Estimated by a model fitted to DFT

We ran ML-predicted r2SCAN+rVV10 on a film of cubic Rh(111) on tetragonal BaMoO4(101) (remark: this method failed a lab check: work of separation) and found that its work of separation is 0.85 J/m².

When a film of cubic Co3O4(100) on orthorhombic CaSnO3(100) is calculated with ML-predicted r2SCAN+rVV10, the work of separation is 2.08 J/m².

When a film of orthorhombic TaB(111) on cubic AuZn(100) is calculated with ML-predicted r2SCAN+rVV10, the work of separation is 3.19 J/m².

We ran ML-predicted r2SCAN+rVV10 on a film of tetragonal BaCu2O2(100) on monoclinic ScAl3N4(010) [wurtzite (11-20)] and found that its work of separation is 2.05 J/m².